(010) orthorhombic VP2O7 surface (space group Fdd2) by ML-r²SCAN+rVV10 -> ionization potential (IP) 7.59 eV